K₂RuONI₅ (space group Pnma, no. 62) / ML-r2SCAN meta-GGA / hole mass: 2.16 m_e
Mg₈Al₈SbO₈N₇ (space group P1, no. 1) / ML-r2SCAN meta-GGA / hole mass: 1.98 m_e
Y₂Cd₃As₂Se₃ (space group P1̄, no. 2) / ML-HSE06 with spin-orbit coupling where it matters, averaged at 300 K, over all directions / mean hole mass in HSE06: 0.40 mₑ
Y₁₂Si₅S₂₈ (space group P1, no. 1) / ML-r2SCAN+rVV10 / hole mass: 6.0 m_e